| Formula | Symmetry | Theory | Largest intraband plasma frequency [eV] |
|---|---|---|---|
| FePt₂Au | R3̄m | ML-DFT-r2SCAN | 7.55 |
| SrAuAl2 | R-3m | ML-DFT-r2SCAN | 5.28 |
| ScPt2Si2 | P4/nmm | ML-DFT-r2SCAN | 4.57 |
| LaZnGa₅ | P4/mmm | ML-DFT-r2SCAN | 6.41 |
| CaPdCu₄ | P6̄m2 | ML-DFT-r2SCAN | 6.38 |
| Y₆MgAl₈V₁₅P₆ | C2/m | ML-DFT-r2SCAN | 1.82 |
| Zr₃TaZn₂ | P4/mmm | ML-DFT-r2SCAN | 4.67 |
| Ca₃Ag₄In₄ | Immm | ML-DFT-r2SCAN | 5.19 |
| CaEu₂O₅ | Cmcm | ML-DFT-r2SCAN | 1.12 |
| Co₄PdZn₅ | P4/mmm | ML-DFT-r2SCAN | 4.71 |
| Ru2HfSi | R-3 | ML-DFT-r2SCAN | 0.71 |
| MgZr2NiPd2Ga3 | P-6 | ML-DFT-r2SCAN | 4.26 |